Q: What does ML-DFT-r2SCAN give for a (106)-oriented surface of tetragonal Pd9Sc2Ta (P4/mmm, no. 123)?
A: The electron work function is 4.55 eV.

Task: estimate the ML-DFT-r2SCAN result for a (211)-oriented surface of orthorhombic Ca2CuRh (Amm2, no. 38).
Answer: electron work function 2.98 eV

Task: estimate the ML-r2SCAN+rVV10 result for a (100)-oriented surface of orthorhombic Bi6Cd3Rb4Zn2 (Pmc21, no. 26).
Answer: electron work function 3.10 eV

Q: What does ML-DFT-r2SCAN give for a (11-20)-oriented surface of hexagonal CaGaZn (P63/mmc, no. 194)?
A: The electron work function is 3.67 eV.

Q: What does ML-DFT-r2SCAN give for a (001)-oriented surface of tetragonal Ge2LaMnRh (I-4m2, no. 119)?
A: The electron work function is 2.16 eV.

Task: estimate the ML-DFT-r2SCAN result for a (10-14)-oriented surface of rhombohedral AuIn4Pt2 (R-3m, no. 166).
Answer: electron work function 4.24 eV

Task: estimate the ML-DFT-PBEsol result for a (100)-oriented surface of orthorhombic Al3Zr (Pmmn, no. 59).
Answer: electron work function 4.25 eV

Q: What does ML-DFT-r2SCAN give for a (001)-oriented surface of tetragonal GaTaY (P4/nmm, no. 129)?
A: The electron work function is 2.79 eV.